# Predictions of a model fitted to DFT for known or invented materials

- CaPbO₂ (space group P6̄2m): ML-DFT-r2SCAN (remark: without LO-TO splitting) top optical phonon 535 cm-1
- Zn/Ge₀.₈₁₂₅Si₀.₁₈₇₅ (substrate: Ge(110)): ML-HSE06 with spin–orbit coupling (remark: this method failed a lab check) electron barrier from the first layer into the second 0.02 eV